Crystal & Space group & Case & Method & Remark & Result \\
\hline
LiGdCuI4 & Pmm2 & (101) surface & ML-r²SCAN & - & surface energy γ 0.11 J/m^2 \\
SPd$_{5}$ & No. 123 & - & ML-r²SCAN & - & estimated E$_{g}$ 0.00 eV \\
SrZrGe$_{3}$O$_{9}$ & No. 189 & - & ML-r²SCAN & - & electron band mass 0.47 m₀ \\
BaSrTiO$_{4}$ & No. 62 & La substituting for Ba (La$_{\mathrm{Ba}}$) & an ML model of the study of a defect (r2SCAN, against HSE06's band edges) & further charges may be stable & ΔH$_{f}$ of the defect at E$_{F}$ = E$_{VBM}$ + E$_{g}$/2 in its most favorable growth limit -1.32 eV \\
Ba$_{5}$Sm$_{8}$Ge$_{4}$O$_{21}$ & No. 87 & - & ML-r2SCAN+U & - & electron band mass 1.54 m₀ \\
W$_{69}$Ge$_{31}$ glass & - & - & ML-r²SCAN & a learned potential made the glass & DC dielectric constant 18.5 \\
NaLi2In3Se3S3 & P31m & - & ML-r²SCAN & - & bulk modulus B 47.0 GPa \\
VPdIrAu & P63/mmc & - & ML-r²SCAN & - & plasma frequency 3.99 eV \\